Neural-network predictions for real and hypothetical materials:

ML-GW (G0W0 from HSE06) gives CaF6Mn in No. 148 a predicted bandgap energy of 8.4 eV. ML-hybrid DFT (HSE06) gives CaMg7O8 in Fmmm a predicted bandgap energy of 6.0 eV. ML-GW (G0W0 from r2SCAN) gives HfMnO6Sr2 in No. 2 a predicted bandgap energy of 3.5 eV. an ML model of an optimally tuned hybrid with spin-orbit coupling predicts that Mg16O31SeSi8 in No. 1 has a predicted bandgap energy of 6.7 eV. ML-hybrid DFT (HSE06) gives Ag3Ga12Zn in No. 123 a predicted bandgap energy of 0.0 eV. ML-hybrid DFT (HSE06) gives CrCs2F6K in No. 225 a predicted bandgap energy of 6.0 eV. ML-hybrid DFT (HSE06) predicts that Li5Nb6O18 in No. 1 has a predicted bandgap energy of 2.4 eV. ML-hybrid DFT (HSE06) predicts that B2NO5SiY in No. 2 has a predicted bandgap energy of 6.4 eV. ML-hybrid DFT (HSE06) predicts that ordered NaTa0.5Nb0.5O2 in No. 164 has a predicted bandgap energy of 2.0 eV. ML-hybrid DFT (HSE06) gives Hg18NiP18 in No. 156 a predicted bandgap energy of 0.1 eV. ML-hybrid DFT (HSE06) predicts that C3H4N3ORbS3 in C2/c has a predicted bandgap energy of 3.7 eV. ML-hybrid DFT (HSE06) predicts that GeLa8O14 in No. 2 has a predicted bandgap energy of 5.1 eV. ML-hybrid DFT (HSE06) gives Br12Cd3Cl2Li2Si2Sr7 in No. 1 a predicted bandgap energy of 1.8 eV. ML-hybrid DFT (HSE06) predicts that ordered K0.5Rb0.5CeTe2 in No. 162 has a predicted bandgap energy of 2.6 eV. ML-hybrid DFT (HSE06) gives Br5Ir2Mg2PSe4 in No. 152 a predicted bandgap energy of 2.1 eV. ML-GW (G0W0 from r2SCAN) gives I4La2O9Pd2Sn6 in No. 47 a predicted bandgap energy of 1.3 eV. ML-hybrid DFT (HSE06) predicts that PbMo2O8 in I-4 has a predicted bandgap energy of 2.8 eV. ML-hybrid DFT (HSE06) predicts that BrI2La in No. 12 has a predicted bandgap energy of 3.7 eV. ML-hybrid DFT (HSE06) gives CuOSbSi in No. 64 a predicted bandgap energy of 0.0 eV. ML-hybrid DFT (HSE06) predicts that Ca2ZrMoO6 in I4/mmm has a predicted bandgap energy of 1.3 eV. ML-hybrid DFT (HSE06) predicts that ordered Na0.5K0.5InSb4 in No. 31 has a predicted bandgap energy of 0.8 eV. ML-hybrid DFT (HSE06) gives CuGaO6Ti2 in No. 12 a predicted bandgap energy of 2.5 eV. ML-hybrid DFT (HSE06) predicts that C5Si2 in No. 33 has a predicted bandgap energy of 1.4 eV. an ML model of an optimally tuned hybrid with spin-orbit coupling gives Au2Se3Si in No. 4 a predicted bandgap energy of 2.3 eV.